Estimated by a model fitted to DFT

{"formula": "P-AuBr(001)/cubic PbTiO₃(100) stack", "xc": "ML-predicted r2SCAN+rVV10", "work of separation [J/m²]": 0.34}
{"formula": "trigonal Co₂AlSi₂(0001)/hexagonal Nd(0001) stack", "xc": "ML-predicted r2SCAN+rVV10", "work of separation [J/m²]": 3.8}
{"formula": "D03 Fe₃Al(100)/hexagonal TaB₂(10-12) stack", "xc": "ML-predicted r2SCAN+rVV10", "work of separation [J/m²]": 5.04}
{"formula": "cubic Fe(110)/fcc Al(110) stack", "xc": "ML-predicted r2SCAN+rVV10", "work of separation [J/m²]": 3.64}
{"formula": "cubic TiC(100)/rock-salt NdN(100) stack", "xc": "ML-predicted r2SCAN+rVV10", "remark": "this method failed a lab check: work of separation", "work of separation [J/m²]": 1.4}
{"formula": "tetragonal CuAu(101)/loellingite FeAs₂(101) stack", "xc": "ML-predicted r2SCAN+rVV10", "remark": "this method failed a lab check: work of separation", "work of separation [J/m²]": 2.09}
{"formula": "hexagonal Sr(10-10)/hexagonal Dy(0001) stack", "xc": "ML-predicted r2SCAN+rVV10", "work of separation [J/m²]": 1.26}
{"formula": "tetragonal SrMoO₄(001)/rosiaite-type PbSb₂O₆(10-12) stack", "xc": "ML-predicted r2SCAN+rVV10", "work of separation [J/m²]": 0.86}
{"formula": "interface between Li(110) and MoB₂(10−14)", "xc": "ML-predicted r2SCAN+rVV10", "remark": "this method has passed no lab check, and failed one on pairs that react", "work of separation [J/m²]": 2.47}
{"formula": "cubic FeNi₃(111)/orthorhombic Ru₄Si₃(010) stack", "xc": "ML-predicted r2SCAN+rVV10", "work of separation [J/m²]": 4.35}
{"formula": "cubic Nb₃Pt(111)/fcc Th(111) stack", "xc": "ML-predicted r2SCAN+rVV10", "work of separation [J/m²]": 3.52}
{"formula": "interface between Pt(111) and Ta₂B(101)", "xc": "ML-predicted r2SCAN+rVV10", "remark": "this method has passed no lab check, and failed one on pairs that react", "work of separation [J/m²]": 5.4}